{"formula": "Na2MnV3BO11", "sg": "C2", "xc": "ML-r²SCAN+U shifted to the HSE06 gap", "static electronic birefringence": 0.095}
{"formula": "La7ScIrRh7S8O48", "sg": "P-1", "case": "at T = 300 K", "xc": "ML-r2SCAN", "τ_median of heat-conducting phonons [ps]": 6.7}